A fitted model's guesses for known or invented materials (not first-principles results).

MgRhS (space group P4/mmm) by ML-r2SCAN → bulk elastic modulus 108 GPa
LaRh2S2 (space group Fddd) by ML-r2SCAN → bulk elastic modulus 111 GPa
TbNiGa4 (space group Cmcm, orthorhombic) by ML-r2SCAN → bulk elastic modulus 99 GPa
MgZr4Sc2Ti8Tc8Pt (space group P3m1, trigonal) by ML-r2SCAN → bulk elastic modulus 153 GPa